All values below are estimates from a machine-learned model of what the named method would give, not calculations or measurements. Some random noise has been added.

Result for the nearest-neighbour configuration of La substituting for Y and interstitial Co in Y2O3 (Ia-3), ML-predicted HSE06 level, binding energy (energy released when two neutral defects form a neutral pair): about 0.7 eV.
When rhombohedral LaAlO3 containing Sc at a site normally held by La and Li at an interstitial site as nearest neighbours is treated with ML-predicted HSE06, the binding energy (energy released when two neutral defects form a neutral pair) is 2.0 eV.
For reference, the ML-predicted HSE06 pair stabilization energy (energy saved by combining two neutral defects into a neutral complex) for F on the S sublattice with O occupying one S site as its nearest neighbour in bulk 2H-WS2 is 0.4 eV.
Method: ML-predicted HSE06; property: neutral-state binding energy; structure: monolayer MoTe2 with a single Ru adatom sitting right next to In substituting for Te; value: 1.7 eV.
We consider interstitial Al in the first coordination shell of one vanadium atom in an interstitial position in zinc-blende ZnTe, for which the ML-predicted HSE06 complex binding energy (sum of the two neutral formation energies minus that of the neutral pair) is about 1.62 eV.
For the Fe-on-Cd substitution and F occupying one Te site in adjacent positions in the zinc-blende CdTe lattice (remark: all defects neutral), the defect-defect binding energy expected from ML-predicted HSE06 is about 0.5 eV.
Based on ML-predicted HSE06, the pair binding energy (neutral charge states, negative if unbound) for Cu at an interstitial site and one F atom in place of a host O atom on neighbouring sites in MgO is estimated at 0.5 eV.
In this work, the pairing energy (isolated neutral defects minus neutral pair, positive if bound) for the nearest-neighbour configuration of substitutional Cu on the Be site and a single Be vacancy in BeO (P63mc) at the ML-predicted HSE06 level is 2.3 eV.
Question: For the 1NN complex of the Se-on-O substitution with P at a site normally held by O in hafnon, HfSiO4, what is the defect-pair binding energy (all species neutral, positive for attraction) in ML-predicted HSE06? Answer: 0.4 eV.
This section concerns wurtzite AlN with one Mo atom in an interstitial position sitting right next to Sc at a site normally held by Al, whose neutral-pair binding energy (positive when the pair is more stable than its separate neutral parts) in ML-predicted HSE06 is 0.95 eV.
Modelling a single Mn atom replacing Zr and the Ti_Zr substitutional defect in adjacent positions in the zircon, ZrSiO4 lattice with ML-predicted HSE06, one finds that the pair stabilization energy (energy saved by combining two neutral defects into a neutral complex) is about 0.72 eV.
Here the pair binding energy for Al at an interstitial site and Cu at a site normally held by Hf on neighbouring sites in hafnon, HfSiO4 (remark: all defects neutral) is given by ML-predicted HSE06 as 8.4 eV.
The ML-predicted HSE06 prediction for the binding energy of the nearest-neighbour configuration of As substituting for O and S at a site normally held by O in quartz-type GeO2 (remark: all defects neutral) is 0.5 eV.
If ML-predicted HSE06 is used for the first-neighbour pair formed by N at a site normally held by P and substitutional H on the P site in zinc-blende GaP (remark: all defects neutral), the resulting defect-pair binding energy is 0.1 eV.
The defect binding energy (pair and separate parts all uncharged, positive means bound) for an extra Cr atom between lattice sites as a nearest neighbour of a single Nb interstitial in rhombohedral LaAlO3, according to ML-predicted HSE06, is 2.8 eV.
This section concerns a single O vacancy as a nearest neighbour of Cd at a site normally held by In in crystalline InGaZnO4, with Ga and Zn ordered in rows, whose pair binding strength (energy by which the neutral pair lies below its separate neutral constituents) in ML-predicted HSE06 is 2.4 eV.
When F on the O sublattice adjacent to a single Cu atom replacing Ti in tetragonal SrTiO3 is treated with ML-predicted HSE06, the neutral complex binding energy is 3.2 eV.
